Predictions of a model fitted to DFT for possibly hypothetical materials.

With ML-r2SCAN+rVV10, we obtain for orthorhombic Sr2Sn(100) covered by rhombohedral CaCO3(10-11) (remark: this method failed a lab check) a work of separation of 1.0 J/m².
With ML-r²SCAN, we obtain for EuHf2Ir3 (P4/mmm) a plasma frequency of 3.9 eV.
Calculations on rubidium yttrium oxide (Rb3YO3) (Pbam) with ML-r²SCAN yield a hole mass of 7 m_e.
With ML-r2SCAN+rVV10, we obtain for the (110) surface of BeAl2GeN4 (I-42m) a surface energy of 2.7 J/m².
Calculations on VSb(BiO4)2 (P21/m) with ML-HSE yield an electronic permittivity of 5.3.
Calculations on KThSe2F (P21/m) with ML-r2SCAN+rVV10 yield a mean electron mass of 1.3 electron masses.
With ML-r2SCAN+rVV10, we obtain for glassy 67HfO2·26.6SiO2·6.4Al2O3 (remark: a learned potential made the glass) a formation energy of -3.5 eV/atom.
Calculations on NH4BeBP2O8 (P-1) with ML-r²SCAN yield a shear modulus of 31 GPa.
Calculations on the Ir-Zn-Al compound Ir32ZnAl31 (Im-3m) with ML-r²SCAN yield a predicted band gap of 0.0 eV.
With ML-r²SCAN, we obtain for the neutral O vacancy (V_O) in Sr2ThAs2O (P-3m1) (O-rich conditions) a defect formation energy of 6.7 eV.
With ML-r2SCAN with HSE06 band edges, we obtain for a substitutional Y impurity at the Hf site (Y_Hf) in hafnium oxide (HfO2) (P21/c) (under the most favorable growth conditions for the defect) (remark: further charges may be stable) a formation energy with Fermi level in mid gap of 0.0 eV.
With ML-HSE, we obtain for an As-on-Sn antisite defect (As_Sn) in beryllium tin arsenide (Be2SnAs6) (C2/m) (remark: further charges may be stable) a transition level above valence band (+1/0) of 0.4 eV.
With ML-r2SCAN+rVV10, we obtain for the (1 1 -1) facet of manganese zinc gallium phosphide (MnZn2Ga2P4) (Cm) an ionization potential of 5.0 eV.
With ML-r²SCAN, we obtain for Zr2Sc3Te4P (P-6) a plasma frequency of 1.9 eV.
With ML-r²SCAN, we obtain for Ba9La6Y6Se2S (P1) a shear modulus of 11 GPa.
Calculations on amorphous Sb47Ge16S37 with ML-r2SCAN+rVV10 (remark: a learned potential made the glass) yield a formation energy of -0.1 eV/atom.